Estimated by a model fitted to DFT

bixbyite In2O3 (space group Ia-3), Be at a site normally held by In as a nearest neighbour of N at a site normally held by O; ML-HSE06; binding energy for all-neutral constituents 1.45 eV
wurtzite GaN, 1NN complex of F occupying one N site with substitutional La on the Ga site; surrogate HSE06 (remark: shallow levels aren't counted); +2/0 level, VBM-referenced 2.5 eV
rutile SnO2, nearest-neighbour configuration of the C-on-O substitution and an extra Co atom between lattice sites; ML-HSE06; binding energy (positive if they attract) (C_O(+4) + Co_i(+2) → C_O–Co_i(+6)) -2.22 eV
α-Al2O3, complex of Ni in place of one Al atom and a Sb atom occupying an Al site; ML-predicted HSE06; complex binding energy, Ni_Al(-3) + Sb_Al(-2) → Ni_Al–Sb_Al(-5) -0.35 eV
α-quartz SiO2, substitutional Ba on the Si site and the Fe-on-Si substitution side by side; ML-estimated HSE06 (remark: shallow levels aren't counted); transition level below conduction band (0/-1) 5.24 eV
4H-SiC, S at a site normally held by C next to F at a site normally held by C; ML-HSE06; energy lowering upon pairing, F_C(-1) + S_C(0) → F_C–S_C(-1) 1.66 eV
diamond cubic Si (space group Fd-3m), vanadium (V, which isn't a vacancy) on Si's site next to interstitial Cr; ML-predicted HSE; association energy for EF at the CBM (energy released on pairing) 1.2 eV
zinc-blende GaAs (space group F-43m), nearest-neighbor pair of an extra, interstitial F atom and a Zn atom occupying a Ga site; ML-estimated HSE06; binding energy associated with Zn_Ga(-1) + F_i(+1) → Zn_Ga–F_i(0) 0.43 eV
bulk 2H-MoS2, Cr interstitial and the V_S defect side by side; ML-estimated HSE06 (remark: shallow levels aren't counted); transition level for +1/0 relative to the VBM 0.22 eV
rutile GeO2, one Li atom in place of a host Ge atom next to the As-on-Ge substitution; ML-predicted HSE06; neutral-state association energy 3.73 eV
ferroelectric orthorhombic HfO2, S on the O site next to a C interstitial; surrogate HSE06; binding energy, neutral complex from neutral partners 0.73 eV
Si3N4 (space group P63/m), Se migration by the vacancy mechanism, β-phase, on N's site, paired with a vacancy of N, charge +2; ML-predicted HSE06; rate-limiting migration barrier 5.14 eV
zircon, ZrSiO4, Fe at a site normally held by Zr and Al at a site normally held by Zr on neighbouring sites; ML-predicted HSE06 (remark: shallow levels aren't counted); thermodynamic charge transition level (0/-1) from the valence band 1.14 eV
bixbyite Y2O3, Zr on Y's site next to interstitial Ni; surrogate HSE06; binding energy for E_F pinned at mid-gap -0.05 eV
diamond, F interstitial adjacent to a single Cr atom replacing C; ML-estimated HSE06 (remark: shallow levels aren't counted); 0/-1 level, VBM-referenced 3.39 eV
monoclinic ZrO2 (space group P21/c), Cu substituting for Zr next to W replacing a Zr atom; ML-predicted HSE06; binding energy (positive if they attract) (Cu_Zr(+1) + W_Zr(+2) → Cu_Zr–W_Zr(+3)) 0.08 eV
HfZrO4 (space group Pc), Zn_Hf-N_i pair, an ordered alloy; surrogate HSE06 (remark: shallow levels aren't counted); transition level above valence band (+1/0) 1.75 eV
wurtzite AlN (space group P63mc), Ga_N-Zn_Al pair; ML-estimated HSE06 (remark: shallow levels aren't counted); ε(+4/+3) above the valence band maximum 0.17 eV
orthorhombic Si2N2O, gallium atom occupying a silicon site next to a tellurium atom occupying an oxygen site; surrogate HSE06 (remark: shallow levels aren't counted); ε(-1/-3) above the valence band maximum 6.51 eV
InGaZnO4 (space group P2/m), complex of Sr replacing an In atom and W replacing an In atom, an ordered alloy; ML-HSE06 (remark: shallow levels aren't counted); transition level above valence band (+2/+1) 2.4 eV
zinc-blende ZnSe, As_Zn-V_Zn pair; ML-estimated HSE06 (remark: shallow levels aren't counted); ε(-1/-2) above the valence band maximum 2.32 eV
Sc2O3 (space group Ia-3), Cu_int [+1], bixbyite; ML-estimated r2SCAN; migration barrier 0.78 eV
tetragonal SrTiO3 (space group I4/mcm), first-neighbour pair formed by a single Ti atom replacing O and a single Lu atom replacing Ti; surrogate HSE06; binding energy (positive if they attract) (Lu_Ti(-1) + Ti_O(+4) → Lu_Ti–Ti_O(+3)) 0.38 eV
zinc-blende BAs, complex of a germanium atom occupying a boron site and a Si_B substitution; ML-estimated HSE06; binding energy (positive if they attract) (Ge_B(+1) + Si_B(+1) + e⁻ → Ge_B–Si_B(+1)) -0.37 eV